crystal  theory  remark  work of separation [J/m²]
Pb(001) on YSi(111) (CrB structure)  ML-r2SCAN+rVV10  this method failed a lab check  1.12